BiSbTe<sub>3</sub> in #160, V<sub>Te</sub><sup>0</sup>, μ_Te at the Te-rich limit | ML-r2SCAN+rVV10 | formation energy E<sub>f</sub>: 1.62 eV
Y8Sc7FeO24 in P-1, (012) surface | ML-DFT (r2SCAN) | ionization potential (IP): 5.63 eV
a-Hf<sub>0.9</sub>Ti<sub>0.1</sub>O<sub>2</sub>/GaN heterojunction | ML-r2SCAN with hybrid band edges (remark: a learned potential made the glass; this method failed a lab check) | conduction band lineup (Hf<sub>0.9</sub>Ti<sub>0.1</sub>O<sub>2</sub> measured from GaN): 1.55 eV
Zr2Nb3Ge in P63/mmc, (21-30) surface | ML-DFT (r2SCAN) | vacuum work function: 3.61 eV
(2 1 1)-oriented Lu<sub>2</sub>Mn<sub>2</sub>O<sub>7</sub> surface in #227 | ML-r2SCAN+U | ionization potential (IP): 5.31 eV
F-43m ZnSe(110) on Pnma MgB4(001), fit 2 | ML-r2SCAN+rVV10 with HSE06 band edges | valence band lineup (ZnSe measured from MgB<sub>4</sub>): -1.67 eV
Mo3Mg on amorphous SiO2 | ML-DFT (r2SCAN) (remark: a learned potential made the glass) | unrelaxed interfacial separation energy per unit area: 1.47 J/m2
AgCu2AsS4 in I-42m, Si on As's site | ML-r2SCAN with HSE06 band edges (remark: further charges may be stable) | acceptor ionization energy (0/-): 0.03 eV